All results below come from a machine-learned surrogate that estimates what the named method would give; none is a calculation or measurement. Some random noise has been added.

We consider the scandium interstitial at the boundary between Si(001) and a film of Pt3Pb (remark: an idealized interface), for which the estimated DFT (r2SCAN) interfacial segregation energy is -2.57 eV.
With estimated DFT (r2SCAN), the segregation energy (energy change on moving the dopant from inside the semiconductor to its most stable interface site) for boron at an interstitial site at the SiGe(110) face beneath a layer of Ir2Si (remark: an idealized interface) is -2.66 eV.
The short answer is that the estimated DFT (r2SCAN) segregation energy per dopant atom for one ruthenium atom in an interstitial position located at the Si(001)/a-Ho2Si2O7 boundary (remark: an idealized interface; a learned potential made the glass) is -0.4 eV.
Our estimated DFT (r2SCAN) estimate of the segregation energy (energy change on moving the dopant from inside the semiconductor to its most stable interface site) for the WSi2 (MoSi2 type)/Ge(110) heterointerface hosting interstitial zirconium (remark: an idealized interface) is -2.9 eV.
Question: For platinum at an interstitial site sitting between the Mo (bcc) film and the Ge(001) surface (remark: an idealized interface), what is the segregation energy (energy change on moving the dopant from inside the semiconductor to its most stable interface site) in estimated DFT (r2SCAN)? Answer: -2.29 eV.
Checked the estimated DFT (r2SCAN) solute segregation energy (energy with the dopant at its preferred interface site less that with it in the semiconductor) for an extra nickel atom between lattice sites at the boundary between Si(110) and a film of Ca (remark: an idealized interface) and got about -1.8 eV.
System: a single scandium interstitial placed at the Nb3Au2-on-Ge(001) interface (remark: an idealized interface); functional: estimated DFT (r2SCAN); dopant segregation energy: about -2.16 eV.
The estimated DFT (r2SCAN) prediction for the best-site segregation energy (interface minus semiconductor interior) of the tungsten interstitial at the Si(111) face beneath a layer of Lu3Si5 (remark: an idealized interface) is -1.8 eV.
